Estimates, from a fitted model

ML-estimated band gap [eV]
CaIrO$_4$: 0.38
In$_{1.04}$Cu$_{0.96}$Se$_{2.8}$: 0.97
Cu1.76Bi0.24O: 1.95
CaNb$_2$Bi$_2$O$_9$: 3.64
CuSb0.76Bi0.24S2: 1.21
MnTe$_8$F$_5$: 1.31
Cu$_2$NiGeSe$_4$: 1.12
Na2Ga1.14Gd0.86SnS6: 2.72
Al$_{0.94}$Ga$_{0.06}$SiTe: 1.61
LiFeP2S7: 1.76
Ag2Bi8Se13: 0.48
HoSbSe3: 0.89
Li2.9HoAg0.1Te3: 1.67
MnIr2S4: 1.10
Fe$_{0.9}$Ag$_{0.1}$Ga$_4$Se$_7$: 2.01
Ag$_{1.9}$Tl$_{0.1}$AlGaS$_4$: 2.92
KBeN: 2.15
CsNd$_{0.05}$Dy$_{0.95}$ZnSe$_3$: 2.47
Dy0.5TaY0.5O4: 4.92
EuCuSeBr$_2$: 1.65
SbTeS: 0.96
MgAg$_2$SiS$_4$: 3.27
LaPb$_6$Se$_7$Br: 0.71
Si$_2$(SeO$_4$)$_3$: 5.47
GeS$_{0.26}$Se$_{0.74}$: 1.27
K$_2$La$_2$Sb$_2$Te$_9$: 0.72
Ca$_2$Cu$_3$I$_2$O$_4$: 1.98
Cd$_{0.97}$Ni$_{0.03}$S: 2.47
Li$_{0.45}$Ag$_{0.55}$InSe$_2$: 1.62
KZn4As3: 0.93
Sn0.25Ti0.75O2: 3.19
K$_{1.8}$Na$_{0.2}$S: 2.69